Crystal & Symmetry & Functional & Result \\
\hline
ZnF$_2$(100) (P4$_2$/mnm) deposited on Y$_3$GaO$_6$(110) (Cmc2$_1$) & - & ML-r²SCAN+rVV10 & shortest nearest-neighbour distance across the interface 1.90 Å \\
orthorhombic Co$_5$Sc$_2$B$_4$ & Fmmm & ML-r2SCAN & optical reflectivity R at 550 nm 51.3 % \\
triclinic HfCa$_2$Cs$_2$CCl$_2$O$_6$ & P$\bar{1}$ & ML-r2SCAN & e⁻ polaron binding energy 172 meV \\
orthorhombic Na$_2$PO$_2$N & Cmc2$_1$ & ML-r2SCAN & highest LO frequency of the IR-active modes 1270 1/cm \\
Cs2BaP4O12 & P21/c & ML-r²SCAN + SOC & r2SCAN E$_g$ w/ SOC 6.06 eV \\
triclinic Zn$_2$Mn$_{15}$Y$_5$Te$_8$P$_6$ & P1 & ML-r²SCAN+rVV10 & Debye temperature 286 K \\
tetragonal Co$_2$Cr$_2$YGdO$_{12}$ & I4$_1$22 & ML-r2SCAN & average sound velocity 3.77 km/s \\
orthorhombic Au$_7$Pt$_5$Sr & Imm2 & ML-r2SCAN & formation energy per atom including spin-orbit coupling -0.22 eV per atom \\
tetragonal Fe$_3$Ba$_5$ & P4/mmm & ML-r2SCAN & ħω of the lowest plasmon 7.1 eV \\
orthorhombic AsPO$_4$ & Pnma & ML-r²SCAN+U shifted to the HSE06 gap & predicted energy difference ΔE (absorption onset minus band gap) 0.154 eV \\
Ca8PdRh5 & P-31m & ML-r2SCAN & ρλ along the worst axis 28.4 ×10⁻¹⁶ Ω m² \\
rhombohedral Sc$_4$P$_3$ & R$\bar{3}$m & ML-r2SCAN & ε″(633 nm) 8.8 \\